Estimates, from a fitted model

# ML-estimated Debye temperature [kelvin]
Ba5In4Sb5.2Bi0.8: 170
PRhTe: 390
Nb0.1Ta0.9: 250
GeMnTi4: 430
Sr12InNi6: 180
Pt3Sn4: 220
Co6Mo6Si: 460
Pd4PrSb12: 210